Learned estimates of DFT results (not first-principles results).

When Ag1 Ru1 Y3 (C2/m, monoclinic) is calculated with ML-DFT (PBEsol), the bulk elastic modulus is 67 GPa. We ran ML-r2SCAN meta-GGA on VInF6 (Pmm2) and found that its bulk elastic modulus is 47.7 GPa. When Al1 Co2 In1 O6 (P2$_{1}$2$_{1}$2$_{1}$, orthorhombic) is calculated with ML-r2SCAN+U, the bulk elastic modulus is 229 GPa. When Be3 Te4 Zn1 (Pbam, orthorhombic) is calculated with ML-r2SCAN+rVV10, the bulk elastic modulus is 57 GPa. We ran ML-r2SCAN meta-GGA on Ca1 Nb1 Ni2 P2 (P-3m1, trigonal) and found that its bulk elastic modulus is 139 GPa. We ran ML-r2SCAN+U+rVV10 on Hf2VO4 (P21/c) and found that its bulk elastic modulus is 186 GPa. When Cr3Ga (Fm-3m) is calculated with ML-r2SCAN meta-GGA, the bulk elastic modulus is 107 GPa. We ran ML-r2SCAN meta-GGA on PaCH (C2/m, monoclinic) and found that its bulk elastic modulus is 167 GPa. We ran ML-r2SCAN+rVV10 on Sc2Cu2Si2Hg4Se3S8 (I-42m) and found that its bulk elastic modulus is 55 GPa. We ran ML-r2SCAN meta-GGA on Ni1 Tc1 V2 (Fm-3m, cubic) and found that its bulk elastic modulus is 231 GPa. When In1 Mg2 Sn1 (P2$_{1}$/m, monoclinic) is calculated with ML-r2SCAN meta-GGA, the bulk elastic modulus is 45.5 GPa. When Ga12 Pd1 Sc4 (Im-3m, cubic) is calculated with ML-r2SCAN meta-GGA, the bulk elastic modulus is 95 GPa.